Approximate values from a learned model for possibly hypothetical materials (not first-principles results):

## Co2InRuO6 (No. 25)
ML-r2SCAN meta-GGA results
electron effective mass m*: 3.2 m_0